cubic ZnS(100) on cubic CdS(110) was studied in ML-r2SCAN+rVV10 with HSE06 band edges, where its valence-band offset (ZnS minus CdS) equals 0.08 eV.
Within ML-r2SCAN+rVV10 with HSE06 band edges, HfS3(001) on InN(11-20) is found to have a valence-band offset (HfS3 minus InN) of -0.89 eV.
Within ML-r2SCAN+rVV10 with HSE06 band edges, SrCO3(001) on Ga3PO7(11-20) is found to have a valence-band offset (SrCO3 minus Ga3PO7) of -0.04 eV.
Within ML-r2SCAN+rVV10 with HSE06 band edges, P42/mmc PtS(100) on I-42d CuGaSe2(101), fit 2 is found to have a valence-band offset (PtS minus CuGaSe2) of 0.08 eV.
GaP(110) on YCuS2(100) was studied in ML-r2SCAN+rVV10 with HSE06 band edges, where its valence-band offset (GaP minus YCuS2) equals 0.69 eV.
Within ML-r2SCAN+rVV10 with HSE06 band edges, GaPO4(10-12) on In2O3(100) is found to have a valence-band offset (GaPO4 minus In2O3) of -1.40 eV.
AlGaAs2(100) [zincblende (110)] on PtP2(100), fit 4 was studied in ML-r2SCAN+rVV10 with HSE06 band edges, where its valence-band offset (AlGaAs2 minus PtP2) equals -0.01 eV.
Within ML-r2SCAN+rVV10 with HSE06 band edges, perovskite CaSnO3(010) on Na2S(111) is found to have a valence-band offset (CaSnO3 minus Na2S) of -1.00 eV.
Within ML-r2SCAN+rVV10 with HSE06 band edges, BaO(100) on hexagonal MoTe2(0001) is found to have a valence-band offset (BaO minus MoTe2) of 0.12 eV.
Y2O3(110) on trigonal SiO2(10-11), fit 2 was studied in ML-r2SCAN+rVV10 with HSE06 band edges, where its valence-band offset (Y2O3 minus SiO2) equals 1.33 eV.
Mg2Si(110) on trigonal GeO2(10-10) was studied in ML-r2SCAN+rVV10 with HSE06 band edges, where its valence-band offset (Mg2Si minus GeO2) equals 4.51 eV.
Mg2Si(111) on KBiS2(10-14) was studied in ML-r2SCAN+rVV10 with HSE06 band edges, where its valence-band offset (Mg2Si minus KBiS2) equals 1.91 eV.